(11-3)-oriented monoclinic PtPd6Si2 surface (C2/m, no. 12) / ML-r2SCAN+rVV10 / WF: 5.0 eV
(10-10)-oriented hexagonal Cu4Ni5Sn3Pt19 surface (P63/mmc, no. 194) / ML-r²SCAN / WF: 5.1 eV
(001)-oriented monoclinic YZn3As3 surface (C2/m, no. 12) / ML-GGA-PBEsol / WF: 4.9 eV
(001)-oriented tetragonal IrPt3Ge2 surface (P-4m2, no. 115) / ML-GGA-PBEsol / WF: 4.9 eV